cubic MoRbFr2F6 (111) surface [#225]
functional: ML-r2SCAN+U
surface energy σ: 0.34 J/m^2

triclinic AlGaYDyO6 (-212) surface [#2]
functional: ML-r²SCAN
surface energy σ: 1.58 J/m^2

monoclinic Zn8Se7Te [#5]
functional: ML-HSE06
ΔHf: -0.83 eV/atom

rhombohedral ZnS (zinc monosulfide) [#160], Zn_i defect, under the most favorable growth conditions for the defect
functional: ML-r2SCAN with HSE06 band edges
remark: further charges may be stable
defect formation energy at mid-gap: 2.25 eV

cubic Fe21Ca2B6 (331) surface [#225]
functional: an ML model of the study of adsorption in HSE06 (starting from r2SCAN's structures)
ΔE_S* (HSE06): -2.89 eV

orthorhombic NaCsO2 [#63]
functional: ML-r²SCAN
isotope-pure κph at room temperature, averaged over directions (BTE, r2SCAN): 1.89 W/(m K)

a-HfO2 with a largely disordered PbSr overlayer
functional: ML-r²SCAN
remark: a learned potential made the glass
unrelaxed work of separation: 2.25 J/m^2

hafnium lanthanum silicon oxide glass (La/(Hf+La+Si) = 0.28, Si/(Hf+La+Si) = 0.22)
functional: ML-r2SCAN+rVV10
remark: a learned potential made the glass
mass density (ρ): 6.99 g/cc

SiYAlZrON glass (19.1 at.% Si, 10.5 at.% Y, 5.1 at.% Al, 4.3 at.% Zr, 42.7 at.% O and 18.3 at.% N)
functional: ML-r²SCAN
remark: a learned potential made the glass
DC dielectric constant: 12.0

tetragonal W7RuS16 [#87], neutral V_Ru defect, Ru-rich chemical potentials
functional: ML-r2SCAN+rVV10
formation energy E_f: 2.88 eV

rhombohedral Hf4PdSe8 [#166], neutral V_Se defect, Se-rich chemical potentials
functional: ML-r2SCAN+rVV10
formation energy E_f: 3.11 eV

tetragonal MnK3Cl5 [#140]
functional: ML-HSE06
estimated energy gap: 5.55 eV